Rough figures, taken from calculations and perturbed at random

4H-SiC, As_Si-O_C complex by approximate HSE06 => neutral complex dissociation energy 2.18 eV
bulk hexagonal BN, B on N's site next to a vacancy of N by approximate HSE06 => binding energy associated with B_N(0) + v_N(+1) → B_N–v_N(+1) 0.63 eV
α-quartz SiO2, Ga_Si-S_O pair by approximate HSE06 => thermodynamic +2/+1 level above the valence band 1.1 eV
hexagonal GaN, Ca occupying one Ga site paired with one Sc atom in place of a host Ga atom at nearest-neighbour distance by approximate HSE06 => pair binding energy at total charge +1 0.33 eV
wurtzite AlN, Li_Al-H_i pair by approximate HSE06 => binding energy (positive if they attract) (Li_Al(-1) + H_i(+1) → Li_Al–H_i(0)) 1.77 eV
Ge-I, one In atom in place of a host Ge atom adjacent to Al substituting for Ge by approximate HSE06 => binding energy for all-neutral constituents -0.55 eV
β-Ga2O3, Sn_Ga-H_i pair by approximate HSE06 => binding energy (attraction positive) for Sn_Ga(+1) + H_i(+1) + 2 e⁻ → Sn_Ga–H_i(0) 0.25 eV
anatase TiO2, vacancy of O next to a vacancy of O by approximate HSE06 (remark: the host may rearrange around v_O–v_O(+3); at or just beyond a band edge in HSE06) => +4/+3 thermodynamic level (from VBM) 4.12 eV
monoclinic HfO2, single S atom replacing O immediately neighbouring Sn occupying one Hf site by approximate HSE06 (remark: a level of S_O–Sn_Hf may be missing) => binding energy for all-neutral constituents 0.91 eV
zinc-blende GaAs, C occupying one As site directly beside As at a site normally held by Ga by approximate HSE06 => transition level above valence band (+1/0) 0.49 eV
sinoite (Si2N2O), B on Si's site next to a vacancy of O by approximate HSE06 (remark: the host may rearrange around B_Si–v_O(-3); B_Si–v_O(-3) may not be converged; at or just beyond a band edge in HSE06) => -1/-3 thermodynamic level (from VBM) 7.19 eV
HfZrO4 (space group Pc), W on Hf's site next to a vacancy of O, an ordered alloy by approximate HSE06 => stabilization energy of the pair in W_Hf(0) + v_O(+1) → W_Hf–v_O(+1) 1.35 eV
2H-WS2 (space group P63/mmc), complex of substitutional Re on the W sublattice and a missing W atom by approximate HSE06 (remark: Re_W–v_W(-3) may not be converged) => transition level above valence band (-2/-3) 1.87 eV
silicon, S on Si's site next to interstitial O by approximate HSE06 => binding energy (positive if they attract) (S_Si(+1) + O_i(0) → S_Si–O_i(+1)) 0.42 eV
monoclinic ZrO2, nearest-neighbour pair of the H interstitial and an extra H atom between lattice sites by approximate HSE06 => binding energy associated with H_i(-1) + H_i(+1) → H_i–H_i(0) 0.85 eV
α-Al2O3, Ge_Al substitutional defect immediately neighbouring C at a site normally held by Al by approximate HSE06 => binding energy of the pair in charge state 0 0.76 eV